Predictions of a model fitted to DFT for possibly hypothetical materials (not first-principles results)

With ML-r2SCAN meta-GGA, we obtain for DyRh2Si2 (I4/mmm) a shear modulus of 99 GPa.